Estimates for ideal, clean interfaces

Bi4Se3 (0001) [R-3m]/Sb2TeSe2 (0001) [R3m] by estimated r2SCAN+rVV10 (remark: this method failed a lab check: work of separation) → work of separation 0.4 J/m²
P2/c MgWO4(010) on Fm-3m Rb2O(100) by estimated r2SCAN+rVV10 → work of separation 0.4 J/m²